Machine-learning estimates, not calculations

According to ML-estimated r2SCAN+rVV10, Ti(0001) on CaWO4(112) (scheelite structure) (remark: this method failed a lab check: a work of adhesion's change between two substrates) has a work of separation of 2.3 J/m².
At the ML-estimated r2SCAN+rVV10 level, InGaP2(112) [P-4m2] [zincblende (110)]/CsPbF3(110) [Pm-3m] shows a work of separation of 0.6 J/m².
According to ML-estimated r2SCAN+rVV10, Ir2P(110) [Fm-3m]/LiO(11-20) [P63/mmc] (remark: this method failed a lab check: work of separation) has a work of separation of 2.6 J/m².
According to ML-estimated r2SCAN+rVV10, the Al(001)–LiTaO3(10−10) (lithium niobate type) interface (remark: this method failed a lab check: a work of adhesion's change between two substrates) has a work of separation of 1.1 J/m².
At the ML-estimated r2SCAN+rVV10 level, Sr3Ti2O7(001) [I4/mmm]/GaP(100) [F-43m] shows a work of separation of 1.2 J/m².
At the ML-estimated r2SCAN+rVV10 level, FePt(100) [P4/mmm]/TiO(20-1) [C2/m] shows a work of separation of 3.4 J/m².
According to ML-estimated r2SCAN+rVV10, InNbO4(110) [P2/c]/PbSe(110) [Fm-3m] has a work of separation of 0.7 J/m².
At the ML-estimated r2SCAN+rVV10 level, HfS3(001) [P21/m]/FeGa3(101) [P42/mnm] shows a work of separation of 1.2 J/m².
According to ML-estimated r2SCAN+rVV10, NbGa3(101) [I4/mmm]/BeSiN2(100) [Pna21] (remark: this method failed a lab check: work of separation) has a work of separation of 2.1 J/m².
According to ML-estimated r2SCAN+rVV10, HoTl(100) [Pm-3m]/WS2(0001) [P63/mmc] (remark: this method failed a lab check: work of separation) has a work of separation of 1.6 J/m².
At the ML-estimated r2SCAN+rVV10 level, P-62m TaN(11-20) on I4/mmm Y2BiO2(103) shows a work of separation of 1.6 J/m².
At the ML-estimated r2SCAN+rVV10 level, the Cd(0001)–Ta3N5(110) (pseudobrookite type) interface (remark: this method failed its lab check) shows a work of separation of 0.8 J/m².
At the ML-estimated r2SCAN+rVV10 level, LaCu2(10-11) [P6/mmm]/Ir2Si(100) [Pnma] shows a work of separation of 3.5 J/m².
According to ML-estimated r2SCAN+rVV10, Fm-3m SnF3(111) on P-3m1 Mg3Sb2(0001) has a work of separation of 1.2 J/m².
According to ML-estimated r2SCAN+rVV10, Fd-3m ScNi2(100) on P6422 TaSi2(10-10) has a work of separation of 4.7 J/m².
According to ML-estimated r2SCAN+rVV10, ThRh3(110) [Pm-3m]/Sr2Ta2O7(010) [Cmcm] (remark: this method failed a lab check: work of separation) has a work of separation of 1.5 J/m².
According to ML-estimated r2SCAN+rVV10, Ti2InN(0001) [P63/mmc]/Ba2ZnAs2(110) [Ibam] (remark: this method failed a lab check: work of separation) has a work of separation of 1.5 J/m².
According to ML-estimated r2SCAN+rVV10, P63/mmc Co(10-10) on Pnma PbCl2(001) (remark: this method failed a lab check: work of separation) has a work of separation of 1.1 J/m².
According to ML-estimated r2SCAN+rVV10, the Ni(001)–MgTiO3(0001) (ilmenite type) interface (remark: this method failed a lab check: a work of adhesion's change between two substrates) has a work of separation of 1 J/m².
According to ML-estimated r2SCAN+rVV10, TiGa3(001) [I4/mmm]/ZnGa2O4(100) [Fd-3m] (remark: this method failed a lab check: work of separation) has a work of separation of 2.2 J/m².
According to ML-estimated r2SCAN+rVV10, TiSi(210) [Pnma]/ZnWO4(010) [P2/c] (remark: this method failed a lab check: work of separation) has a work of separation of 1.1 J/m².
At the ML-estimated r2SCAN+rVV10 level, Mo2N(001) [I41/amd]/Ga2AsP(100) [P-4m2] [zincblende (110)] (remark: this method failed a lab check: work of separation) shows a work of separation of 1.8 J/m².
According to ML-estimated r2SCAN+rVV10, RuB2(100) [Pmmn]/Zn(0001) [P63/mmc] has a work of separation of 2.3 J/m².
At the ML-estimated r2SCAN+rVV10 level, YSb(100) [Fm-3m]/BaHBr(001) [P4/nmm] (remark: this method failed a lab check: work of separation) shows a work of separation of 0.8 J/m².
At the ML-estimated r2SCAN+rVV10 level, HfB2(10-11) [P6/mmm]/Ni3Se2(10-11) [R32] shows a work of separation of 2.5 J/m².
At the ML-estimated r2SCAN+rVV10 level, ScB12(111) [Fm-3m]/CaAg(010) [Cmcm] shows a work of separation of 3 J/m².
According to ML-estimated r2SCAN+rVV10, ScB2(10-11) [P6/mmm]/ErSb(100) [Fm-3m] has a work of separation of 1.6 J/m².
According to ML-estimated r2SCAN+rVV10, GeTe(110) [Fm-3m]/BeSe(110) [F-43m] has a work of separation of 0.3 J/m².
At the ML-estimated r2SCAN+rVV10 level, P42/n Zr3Si(110) on Fd-3m LaRu2(110) shows a work of separation of 4.4 J/m².
At the ML-estimated r2SCAN+rVV10 level, Ru2Si(100) [Pnma]/Tb(0001) [P63/mmc] shows a work of separation of 4.6 J/m².
According to ML-estimated r2SCAN+rVV10, the RuAl(110)–MoC(10−11) (tungsten carbide type) interface (remark: this method has passed no lab check, and failed one on pairs that react) has a work of separation of 4 J/m².
At the ML-estimated r2SCAN+rVV10 level, LuMg(100) [Pm-3m]/Er(0001) [P63/mmc] shows a work of separation of 2.3 J/m².